- SrGaAlSe4 in I-4, at 300 K: ML-r2SCAN+rVV10 isotopically pure lattice thermal conductivity 1.07 W/(m K)
- trigonal ZnBiAlO$_4$ in P31c, No. 159, at a temperature of 300 K: ML-DFT (r2SCAN) isotopically pure lattice thermal conductivity 4.8 W/(m K)
- triclinic LaTm$_3$S$_6$ in P$\bar{1}$, No. 2, temperature: 300: ML-r2SCAN+D4 mean lattice thermal conductivity with one isotope of each element at 300 K by the Boltzmann equation in r2SCAN 3.3 W/(m K)
- monoclinic Cs$_2$HgCa$_2$Te$_3$S in C2, No. 5, temperature: 300: ML-DFT (r2SCAN) mean lattice thermal conductivity with one isotope of each element at 300 K by the Boltzmann equation in r2SCAN 0.38 W/(m K)
- orthorhombic barium gallate (BaGa$_2$O$_4$) in Cmcm, No. 63: ML-DFT (r2SCAN) mean lattice thermal conductivity with one isotope of each element at 300 K by the Boltzmann equation in r2SCAN 2.83 W/(m K)
- triclinic Y$_2$MgAl$_4$B$_{58}$C$_6$ in P1, No. 1: ML-r2SCAN+rVV10 mean lattice thermal conductivity with one isotope of each element at 300 K by the Boltzmann equation in r2SCAN 20.9 W/(m K)
- cubic Y$_2$Pt$_2$O$_7$ in Fd$\bar{3}$m, No. 227, temperature: 300: ML-DFT (r2SCAN) mean lattice thermal conductivity with one isotope of each element at 300 K by the Boltzmann equation in r2SCAN 20.4 W/(m K)
- MgCaSi2As4 in I-4, at 300 K: ML-r2SCAN+rVV10 isotopically pure lattice thermal conductivity 2.10 W/(m K)
- rhombohedral Ga$_2$TiS$_5$ in R32, No. 155, at a temperature of 300 K: ML-DFT (r2SCAN) isotopically pure lattice thermal conductivity 3.9 W/(m K)
- tetragonal Li$_2$WSe$_4$ in I$\bar{4}$2m, No. 121, at a temperature of 300 K: ML-r2SCAN+rVV10 isotopically pure lattice thermal conductivity 1.92 W/(m K)
- orthorhombic Sm$_2$O$_2$Te in Pmn2$_1$, No. 31, at a temperature of 300 K: ML-DFT (r2SCAN) isotopically pure lattice thermal conductivity 5.4 W/(m K)
- orthorhombic Li$_3$LaN$_2$ in Pmc2$_1$, No. 26: ML-DFT (r2SCAN) mean lattice thermal conductivity with one isotope of each element at 300 K by the Boltzmann equation in r2SCAN 2.73 W/(m K)
- triclinic AgSn$_4$(VO$_4$)$_6$ in P$\bar{1}$, No. 2, at a temperature of 300 K: ML-DFT (r2SCAN) isotopically pure lattice thermal conductivity 2.08 W/(m K)
- orthorhombic samarium oxycarbonate (Sm$_2$O$_2$(CO$_3$)) in Pbcn, No. 60, at a temperature of 300 K: ML-DFT (r2SCAN) isotopically pure lattice thermal conductivity 2.87 W/(m K)
- tetragonal KTbSe$_4$ in P4/nbm, No. 125, at a temperature of 300 K: ML-r2SCAN+rVV10 isotopically pure lattice thermal conductivity 2.08 W/(m K)
- AlSi2GeAsSe4 in P-42m, temperature: 300: ML-r2SCAN+D4 mean lattice thermal conductivity with one isotope of each element at 300 K by the Boltzmann equation in r2SCAN 13.5 W/(m K)
- BaY2PbF8 in P4/mmm, at 300 K: ML-r2SCAN+U isotopically pure lattice thermal conductivity 2.44 W/(m K)
- rhombohedral europium borate (EuBO$_3$) in R$\bar{3}$c, No. 167, at a temperature of 300 K: ML-DFT (r2SCAN) isotopically pure lattice thermal conductivity 3.8 W/(m K)
- rhombohedral KLuO$_2$ in R$\bar{3}$m, No. 166, at a temperature of 300 K: ML-DFT (r2SCAN) isotopically pure lattice thermal conductivity 10.4 W/(m K)
- CaV2O6 in C2/c, at 300 K: ML-DFT (r2SCAN) isotopically pure lattice thermal conductivity 1.83 W/(m K)
- orthorhombic CoH$_{16}$C$_{26}$Br$_2$N$_6$ in Fmm2, No. 42, at a temperature of 300 K: ML-DFT (r2SCAN) isotopically pure lattice thermal conductivity 3.6 W/(m K)
- trigonal Li$_2$PtS$_3$ in P$\bar{3}$1m, No. 162: ML-r2SCAN+rVV10 mean lattice thermal conductivity with one isotope of each element at 300 K by the Boltzmann equation in r2SCAN 4.9 W/(m K)
- orthorhombic sodium disilicate (Na$_2$Si$_2$O$_5$) in Pbcn, No. 60, at a temperature of 300 K: ML-DFT (r2SCAN) isotopically pure lattice thermal conductivity 3.07 W/(m K)
- Lu2Ge2O7 in C2/m: ML-DFT (r2SCAN) mean lattice thermal conductivity with one isotope of each element at 300 K by the Boltzmann equation in r2SCAN 6.3 W/(m K)